Machine-learning estimates for possibly hypothetical materials (not first-principles results).

We ran ML-r2SCAN on cubic TmV6Zn (Pm-3, no. 200) and found that its reflectance at a wavelength of 650 nm is 59.9 %.